Properties predicted by machine learning for known or invented materials.

With ML-DFT-r2SCAN, we obtain for Au₂CuLa₂ [#71] a bulk modulus of 75 GPa.
With ML-DFT-r2SCAN, we obtain for Zn₄MgLa₅ [#123] a bulk modulus of 43.7 GPa.
Calculations on NdCu3Ni4O12 [Im-3] with ML-DFT-r2SCAN yield a bulk modulus of 216 GPa.
With ML-DFT-r2SCAN, we obtain for Sc₂CaSrSiO₇ [#119] a bulk modulus of 150 GPa.
With ML-r²SCAN+rVV10, we obtain for BiClF2 [Cmcm] a bulk modulus of 64 GPa.
With ML-DFT-r2SCAN, we obtain for Mn₇Zr₅ [#2] a bulk modulus of 77 GPa.
With ML-DFT-r2SCAN, we obtain for Pt₂₄IrAl₂₀Y₃ [#47] a bulk modulus of 184 GPa.
Calculations on MoSnTiO₇ [#14] with ML-r²SCAN+rVV10 yield a bulk modulus of 101 GPa.
With ML-DFT-r2SCAN, we obtain for Ca3Mg2Zn4CdO10 [P3m1] a bulk modulus of 133 GPa.
Calculations on O12F8ScN8 [C2/c] with ML-r²SCAN+rVV10 yield a bulk modulus of 17.2 GPa.
With ML-DFT-r2SCAN, we obtain for Be₃Zr₂Si₂ [#137] a bulk modulus of 138 GPa.
With ML-DFT-r2SCAN, we obtain for Ru₃La₇ [#62] a bulk modulus of 43.4 GPa.
Calculations on Al₅In₃Ac₂ [#99] with ML-DFT-PBEsol yield a bulk modulus of 62 GPa.
Calculations on MoMn₃O₆ [#148] with ML-r²SCAN+U yield a bulk modulus of 143 GPa.
With ML-DFT-r2SCAN, we obtain for AmLi₄SbP [#8] a bulk modulus of 37.5 GPa.
Calculations on Mn₅Pa₃Np₃SeO₂₃ [#18] with ML-r²SCAN+U yield a bulk modulus of 146 GPa.